Estimates for ideal, clean interfaces

L12 ScRh₃(110) deposited on bcc V(110)
functional: estimated r²SCAN+rVV10
work of interfacial separation: 5.36 J/m^2

R32 Ni3S2(10-11) on P-3m1 ZrTe2(0001)
functional: estimated r²SCAN+rVV10
work of interfacial separation: 0.53 J/m^2

rock salt-type NaCl(001)–Au(111) interface
functional: estimated r²SCAN+rVV10
remark: this method failed a lab check: a work of adhesion's change between two substrates
work of separation (WoS): 0.41 J/m^2

hexagonal Ti(0001) deposited on γ′-Cu₃Al(100)
functional: estimated r²SCAN+rVV10
work of interfacial separation: 3.94 J/m^2

L12 ThRh₃(111) deposited on fcc Pd(111)
functional: estimated r²SCAN+rVV10
work of interfacial separation: 3.77 J/m^2

I4/mcm Zr2Ni(101) on P63/mmc Pm(0001)
functional: estimated r²SCAN+rVV10
work of interfacial separation: 2.75 J/m^2

monoclinic TaTe₂(201̄) deposited on tetragonal MoO₂(100)
functional: estimated r²SCAN+rVV10
work of interfacial separation: 0.38 J/m^2

P-3m1 PtSe2(0001) on P-62m CaAgAs(10-10)
functional: estimated r²SCAN+rVV10
remark: this method failed a lab check: work of separation
work of interfacial separation: 0.79 J/m^2

C2/m TaSb2(001) on P213 ZrOS(110)
functional: estimated r²SCAN+rVV10
remark: this method failed a lab check: work of separation
work of interfacial separation: 1.73 J/m^2

tetragonal CoPt(001) deposited on B2 ErMg(100)
functional: estimated r²SCAN+rVV10
work of interfacial separation: 4.4 J/m^2

Pm-3m SrTl(111) on Fm-3m Al(100)
functional: estimated r²SCAN+rVV10
work of interfacial separation: 1.52 J/m^2

molybdenum disilicide-type MoSi₂(101)–Al₃Sc(111) interface
functional: estimated r²SCAN+rVV10
remark: this method has passed no lab check, and failed one on pairs that react
work of separation (WoS): 2.76 J/m^2